Output of a DFT surrogate (not first-principles results).

With ML-HSE06, we obtain for a (3 1 -1)-oriented surface of ZrTi2O6 in C2/c (from the bulk band edges) an ionization potential (IP) of 8.4 eV.
With ML-r²SCAN, we obtain for YbAgIn2 in I4/mmm a predicted band gap of 0.0 eV.
Calculations on Ba5GaRh2O11 in Pnma with ML-HSE06 yield a high-frequency dielectric constant of 6.0.
With ML-r²SCAN+rVV10, we obtain for amorphous Mg51Zr38Ta11 oxide (remark: a learned potential made the glass) a Young modulus of 130 GPa.
With ML-HSE06, we obtain for a (0 1 0)-oriented surface of CrO(PO4) in Cc (from the bulk band edges) an ionization potential (IP) of 9.0 eV.
Calculations on the (10-14) surface of Li2PdGa2 in R-3m with ML-r²SCAN yield a WF of 3.3 eV.
Calculations on C14H18N12CaO8 in P-1 with ML-r²SCAN+rVV10 yield an incompressibility of 20 GPa.
With ML-r²SCAN, we obtain for a (0 0 1)-oriented surface of BNbO4 in C2/m (from the bulk band edges) an ionization potential (IP) of 7.6 eV.
Calculations on protactinium (110) (I4/mmm) on top of Ti3B4 (001) (Immm), coincidence cell 2 with ML-r²SCAN+rVV10 (remark: this method failed a lab check) yield a separation work of 3.0 J/m².
Calculations on a (11-20)-oriented surface of ordered Zn0.8Cd0.2S in P3m1 (from the bulk band edges) with ML-r²SCAN yield an ionization potential (IP) of 6.0 eV.
Calculations on K3Zn2FeF9 in C2/m with ML-r²SCAN+U yield a G of 33 GPa.
Calculations on NaTaO3/Y0.5Bi0.5GaO3 on GdScO3(001) with an ML model of a dielectric-dependent hybrid + SOC (remark: this method failed a lab check) yield a conduction band offset ΔEc (positive if lower in the first layer) of 1.0 eV.
With ML-r²SCAN+rVV10 with HSE06 band edges, we obtain for the monolayer bismuth oxychloride/cadmium (0001) interface (remark: this method failed a lab check) a Schottky barrier Φn of -0.4 eV.
With ML-r²SCAN, we obtain for ScRhAu4 in C2/m a predicted band gap of 0.0 eV.
Calculations on a (1 0 0)-oriented surface of SrCu8Al4 in I4/mmm with ML-r²SCAN yield a surface energy per unit area of 1.3 J/m².
With ML-r²SCAN+rVV10, we obtain for Fr2RbMnFe2As3 in P-1 (temperature: 300) an isotope-pure κph at room temperature, averaged over directions (BTE, r2SCAN) of 1.0 W m⁻¹ K⁻¹.